Estimates, from a fitted model

For each compound: ML-estimated volume per atom [Å^3]; ML-estimated modulus of rigidity [gigapascals]
RbBRuO3: 14.9 29.2
InMo2O4: 12.5 39.1
S5Ga2: 22 18.8
V3SiC (Cmcm): 11.7 115
H8CuC3OBr2: 11.9 6.1
CdAs2Cl12Se18O6F12: 23 6.5
Sr2La7Zr6SbO23: 14.7 72
Er5Ni2Sb6: 24 38.3
MnC10IH4F5: 14.1 5.7
Ba3Zn3TeAs2O14: 14.8 35.7
BaZn: 35 12.9
NaCaBF6: 12.8 19.2
YbH3NCl3: 16.1 12.6
Sn3Cr2: 19.2 34.1
Ni3(PSe4)2: 22 17.6
K1.2Tl1.8AsS4: 28 8.8
Dy2TeSe2O13: 14.7 29.6
NaSrP3H3N3O6 (C2/m): 11.3 29.4
Tb2MgSi2: 22 62
MgH18Cl2O9 (P21/c): 9.7 11.0
FePd0.1Ni1.9 (I41/amd): 11.5 76
Sr4AlSbO8 (Cmmm): 13.5 70
Te12H12AuC18: 17.7 6.6
SrCaAs2O7: 14.0 36.6